Estimates from a network trained on simulations for possibly hypothetical materials.

ML-r²SCAN with hybrid band edges run on Tm0.7Si0.3O1.65 on top of GaN (remark: a learned potential made the glass; this method failed a lab check; 4f levels left out) finished: conduction band offset (Tm0.7Si0.3O1.65 relative to GaN) = 2.30 eV
ML-r2SCAN meta-GGA run on VAuF6 (R-3) (remark: without LO-TO splitting) finished: highest-frequency Γ mode without LO–TO splitting = 600 1/cm
ML-HSE06 hybrid DFT run on BaGe4O9 (P321) finished: estimated energy band gap = 5.22 eV
an ML model of a dielectric-dependent hybrid + SOC run on BaHf0.75Ge0.25O3/CaSnO3 on K0.5Ag0.5TaO3(001) (remark: this method failed a lab check) finished: conduction-band offset (CaSnO3 minus BaHf0.75Ge0.25O3) = -1.50 eV
ML-HSEsol run on MnHfTiO6 (P42nm) finished: estimated energy band gap = 2.74 eV
ML-r2SCAN meta-GGA run on Pa2AsON (P3m1), (11-20) facet finished: electron work function = 2.97 eV
ML-r²SCAN+rVV10 run on tetragonal TaP(103) with a tetragonal TiAl(110) overlayer (remark: this method failed a lab check) finished: work of interfacial separation = 3.05 J/m²
ML-r2SCAN meta-GGA run on Mn9As6Ru (P-62m) finished: average linear thermal expansivity at room temperature = 16.7 ppm/K
ML-r2SCAN meta-GGA run on Sr2CuPtSb4 (Amm2) finished: estimated energy band gap = 0.00 eV
ML-r²SCAN+rVV10 run on Ca2Mg2Be2Cd4Te9S (Pc) finished: bulk modulus = 41.5 GPa
ML-HSE06 hybrid DFT run on Sr14Ag3Bi6Ir5 (Pm) finished: estimated energy band gap = 0.05 eV
ML-r2SCAN meta-GGA run on HfSiO4 with a CrY metal gate (remark: a learned potential made the glass; this method failed a lab check) finished: effective work function = 3.70 eV